Estimates for ideal, clean interfaces

| crystal | theory | remark | work of separation [J m-2] |
|---|---|---|---|
| P63/mmc Mo2GaC(0001) on P63/mmc Li3As(0001) | estimated r2SCAN+rVV10 | this method failed a lab check: work of separation | 1.6 |
| film of InPO4(011) on trigonal La2O3(01-11) | estimated r2SCAN+rVV10 | - | 1.2 |
| Pm-3m Ti3AlN(111) on Fm-3m Tl2PtCl6(111) | estimated r2SCAN+rVV10 | this method failed a lab check: work of separation | 2.4 |
| film of HfTe3(001) on Zr3AlN(001) | estimated r2SCAN+rVV10 | - | 2 |
| Cmcm Y3Ge4(001) on R-3m KErTe2(0001) | estimated r2SCAN+rVV10 | this method failed a lab check: work of separation | 0.4 |
| film of NbPd3(112) on YZn(110) | estimated r2SCAN+rVV10 | - | 3.4 |
| film of Pt2Ge(10-11) on BaTe(100) | estimated r2SCAN+rVV10 | this method failed a lab check: work of separation | 1.2 |
| film of Pd16S7(110) on SiC2N4(110) | estimated r2SCAN+rVV10 | this method failed a lab check: work of separation | 0.5 |
| Hf(0001)/Ti5Si3(10−10) stack | estimated r2SCAN+rVV10 | this method has passed no lab check, and failed one on pairs that react | 4 |
| film of Ti2C(110) on Pt2Si(101) | estimated r2SCAN+rVV10 | - | 4.5 |
| film of NbC(100) on cubic ZrO2(111) | estimated r2SCAN+rVV10 | this method failed a lab check: work of separation | 1.2 |
| film of Rb2PtS2(001) on YAlO3(100) | estimated r2SCAN+rVV10 | - | 0.4 |
| film of Hf(0001) on TbMg(110) | estimated r2SCAN+rVV10 | - | 2.5 |
| film of CdZnTe2(100) [zincblende (110)] on rhombohedral BaTiO3(11-20) | estimated r2SCAN+rVV10 | - | 0.6 |
| P-6m2 WN(10-10) on P6/mmm MgB2(10-11) | estimated r2SCAN+rVV10 | - | 2.1 |
| Fm-3m Rh2P(111) on I41/a SrZnF4(112) | estimated r2SCAN+rVV10 | this method failed a lab check: work of separation | 0.7 |
| film of PtTe2(0001) on MgTe2O5(010) | estimated r2SCAN+rVV10 | this method failed a lab check: work of separation | 0.3 |
| film of KInTe2(100) on Ge2Sb2Te5(0001) | estimated r2SCAN+rVV10 | - | 0.2 |
| film of cubic HfO2(110) on SrCaGe(100) | estimated r2SCAN+rVV10 | - | 1.4 |
| film of LaZn(110) on VB(010) | estimated r2SCAN+rVV10 | - | 3.3 |
| film of cubic ZnS(110) on KI(100) | estimated r2SCAN+rVV10 | - | 0.2 |
| Cmcm ZrSi2(010) on Pm-3n W(111) | estimated r2SCAN+rVV10 | - | 5.1 |
| film of In(101) on CaIr2P2(0001) | estimated r2SCAN+rVV10 | this method failed a lab check: work of separation | 1.7 |
| film of ZrH2(101) on ZrPtGe(001) | estimated r2SCAN+rVV10 | - | 2.6 |
| film of HfRu(100) on YB2(10-10) | estimated r2SCAN+rVV10 | - | 6.5 |
| film of V(100) on V3B4(112) | estimated r2SCAN+rVV10 | - | 4.7 |
| Li(110)/MgGa2O4(001) stack | estimated r2SCAN+rVV10 | this method failed a lab check: a work of adhesion's change between two substrates | 1.5 |
| Pm-3n W(110) on F-43m NbFeSb(110) | estimated r2SCAN+rVV10 | this method failed a lab check: work of separation | 4.1 |
| I4/mcm SrS2(112) on Cmcm DyCl3(010) | estimated r2SCAN+rVV10 | - | 0.4 |
| film of MnF2(100) on RbAgO(110) | estimated r2SCAN+rVV10 | - | 0.5 |
| film of Pd2B(110) on cubic GaN(110) | estimated r2SCAN+rVV10 | this method failed a lab check: work of separation | 1.7 |
| film of Ti8C5(0001) on NbAs(101) | estimated r2SCAN+rVV10 | - | 4 |